These calculated values have been blurred a little, so none is exact

{"formula": "α-Al2O3", "sg": "R-3c", "case": "extra H atom between lattice sites and Ti occupying one Al site side by side", "xc": "approximate HSE06", "binding energy of the complex formed via Ti_Al(0) + H_i(0) → Ti_Al–H_i(0) [eV]": 1.88}
{"formula": "monoclinic HfO2", "case": "La_Hf-Sc_Hf pair", "xc": "approximate HSE06", "remark": "the host may rearrange around La_Hf–Sc_Hf(+1); a lower state of La_Hf–Sc_Hf(+1) may be missing; the host may rearrange around La_Hf(+1)", "binding energy of the complex formed via La_Hf(+1) + Sc_Hf(0) → La_Hf–Sc_Hf(+1) [eV]": 1.39}
{"formula": "2H-MoS2", "sg": "P63/mmc", "case": "V_Mo-H_i pair", "xc": "approximate HSE06", "binding energy associated with v_Mo(-2) + H_i(+1) → v_Mo–H_i(-1) [eV]": 2.2}
{"formula": "silicon", "case": "C on Si's site next to Zn on Si's site", "xc": "approximate HSE06", "binding energy when E_F lies at mid-gap [eV]": 0.5}
{"formula": "Hf0.5Zr0.5O2 in hafnia's polar orthorhombic form, with Hf and Zr in alternate (001) planes", "case": "La on Hf's site next to Ti on Hf's site", "xc": "approximate HSE06", "location of ε(0/-1) above the valence band edge [eV]": 0.74}
{"formula": "ZrO2", "case": "N_O + V_O complex carrying total charge +1, monoclinic", "xc": "approximate r2SCAN", "kinetic barrier to long-range diffusion (within the (1 0 0) plane) [eV]": 2.01}
{"formula": "wurtzite AlN", "sg": "P63mc", "case": "carbon on the nitrogen site paired with a vacancy on the nitrogen site", "xc": "approximate HSE06", "energy gain upon C_N(0) + v_N(+3) → C_N–v_N(+3) [eV]": 0.46}
{"formula": "bulk hexagonal BN", "case": "interstitial Zn [0]", "xc": "approximate HSE06", "migration barrier (within the (0 0 1) plane) [eV]": 0.39}
{"formula": "La2O3", "sg": "P-3m1", "case": "Ti on the La site paired with a La vacancy, q = -2, hexagonal", "xc": "approximate HSE06", "migration enthalpy (within the (0 0 1) plane) [eV]": 2.15}
{"formula": "4H-SiC", "case": "Al at a Si site", "xc": "approximate HSE06", "transition level for 0/-1 relative to the VBM [eV]": 0.84}
{"formula": "zinc-blende InP", "case": "single Se atom replacing P next to a single Be atom replacing In", "xc": "approximate HSE06", "binding energy (positive if they attract) (between neutral defects) [eV]": 1.92}
{"formula": "zinc-blende GaAs", "case": "Zn_Ga-V_As pair", "xc": "approximate HSE06", "transition level above valence band (+2/0) [eV]": 0.46}
{"formula": "SnO2", "sg": "P42/mnm", "case": "Mg migration by the vacancy mechanism, rutile, on Sn's site, paired with a vacancy of Sn, charge -6", "xc": "approximate r2SCAN", "remark": "r2SCAN's barrier changed by -0.51 eV from the smaller supercell to the larger, so it may not be converged in the cell's size; The guest and the vacancy have formal charges of one sign, so they may repel, and be kept together only by the definition; In r2SCAN a form with the empty site further from the guest, or the host further rearranged, lies up to 1.0 eV below the lowest compact form; In r2SCAN, at the lowest form, a mostly filled level lies 0.35 eV above the host's conduction edge, so with that method's gap the defect may not hold this charge there", "energy barrier for diffusion (excluding formation) (in all three dimensions) [eV]": 1.68}
{"formula": "zinc-blende ZnS", "case": "+3 state of B_int", "xc": "approximate r2SCAN", "kinetic barrier to long-range diffusion (in all three dimensions) [eV]": 0.89}
{"formula": "cubic CaF2", "case": "La_Ca-La_Ca complex", "xc": "approximate HSE06", "stabilization energy of the pair in La_Ca(0) + La_Ca(+1) → La_Ca–La_Ca(+1) [eV]": 0.06}
{"formula": "wurtzite GaN", "sg": "P63mc", "case": "complex of Mg occupying one Ga site and substitutional C on the N site at nearest-neighbour separation", "xc": "approximate HSE06", "binding energy (positive if they attract) (between neutral defects) [eV]": 0.92}